Learned estimates of DFT results (not first-principles results).

CuSrP2O7 (space group P2_1/c, no. 14); ML-r²SCAN (remark: without LO-TO splitting); highest Γ-point phonon frequency 1203 cm^-1
MnCa3O4 (space group I4/mmm, no. 139); ML-r2SCAN+U (remark: without LO-TO splitting); highest Γ-point phonon frequency 453 cm^-1
SnCrO4 (space group C2/m, no. 12); ML-PBEsol+U (remark: without LO-TO splitting); highest Γ-point phonon frequency 744 cm^-1
KLaAlNbO6 (space group F-43m); ML-r²SCAN (remark: without LO-TO splitting); highest Γ-point phonon frequency 827 cm^-1
ordered Mg0.5Hg0.5Te (space group P4_2/m, no. 84); ML-HSEsol (remark: without LO-TO splitting); highest Γ-point phonon frequency 292 cm^-1
LuIn(BO3)2 (space group R-3); ML-r²SCAN (remark: without LO-TO splitting); highest Γ-point phonon frequency 1231 cm^-1
CrErO4 (space group I4_122, no. 98); ML-r2SCAN+U (remark: without LO-TO splitting); highest Γ-point phonon frequency 896 cm^-1
HgY2S4 (space group Fd-3m, no. 227); ML-r²SCAN (remark: without LO-TO splitting); highest Γ-point phonon frequency 333 cm^-1
Na2WF8 (space group C2/m, no. 12); ML-r2SCAN+U (remark: without LO-TO splitting); highest Γ-point phonon frequency 732 cm^-1
SnGe (space group Ia-3); ML-r²SCAN (remark: without LO-TO splitting); highest Γ-point phonon frequency 227 cm^-1
Rb2MoOCl5 (space group I4mm); ML-r2SCAN+U (remark: without LO-TO splitting); highest Γ-point phonon frequency 830 cm^-1
Ti3La2Cs2O10 (space group C2/c, no. 15); ML-r2SCAN+U (remark: without LO-TO splitting); highest Γ-point phonon frequency 835 cm^-1
Sr3Al2O6 (space group R-3); ML-r²SCAN (remark: without LO-TO splitting); highest Γ-point phonon frequency 883 cm^-1
TiSr2S8O28 (space group P2_1/c, no. 14); ML-r²SCAN (remark: without LO-TO splitting); highest Γ-point phonon frequency 1414 cm^-1
Cr2MnSe2S2 (space group F-43m, no. 216); ML-r2SCAN+rVV10 (remark: without LO-TO splitting); highest Γ-point phonon frequency 350 cm^-1
Ca2(AsO4)Cl (space group Pbcm); ML-r²SCAN (remark: without LO-TO splitting); highest Γ-point phonon frequency 887 cm^-1
Zn2Al5BaRb3O12 (space group P-1, no. 2); ML-r²SCAN (remark: without LO-TO splitting); highest Γ-point phonon frequency 884 cm^-1
N4H16HgBr6 (space group P3, no. 143); ML-r2SCAN+rVV10 (remark: without LO-TO splitting); highest Γ-point phonon frequency 3585 cm^-1
Ti2LuLa3Na2S11 (space group P2, no. 3); ML-r²SCAN (remark: without LO-TO splitting); highest Γ-point phonon frequency 384 cm^-1
PrZr2F11 (space group Ibam); ML-r²SCAN (remark: without LO-TO splitting); highest Γ-point phonon frequency 653 cm^-1
Cs11Sb3O13 (space group Pm, no. 6); ML-PBE0 (remark: without LO-TO splitting); highest Γ-point phonon frequency 719 cm^-1
samarium copper oxide (Sm2CuO4) (space group I4/mmm, no. 139); ML-r²SCAN (remark: without LO-TO splitting); highest Γ-point phonon frequency 569 cm^-1
Pt2MnO6 (space group P-31m, no. 162); ML-r2SCAN+U (remark: without LO-TO splitting); highest Γ-point phonon frequency 644 cm^-1
FrSe7 (space group Pbcm); ML-r2SCAN+rVV10 (remark: without LO-TO splitting); highest Γ-point phonon frequency 273 cm^-1